Properties predicted by machine learning for known or invented materials:

* monolayer PdSe2/Al(100) interface: ML-r2SCAN+rVV10 unrelaxed work of separation 3.68 J/m²
* Y4CaMg3 in P4/mmm: ML-r²SCAN bulk modulus 37.9 GPa
* amorphous Ge6Si4Te62Se28: ML-r2SCAN with HSE06's shift (remark: a learned potential made the glass; this method failed a lab check) predicted Tauc gap 0.71 eV
* CrGa4N5 in P3m1, (01-17) surface: ML-r²SCAN surface energy 1.83 J/m2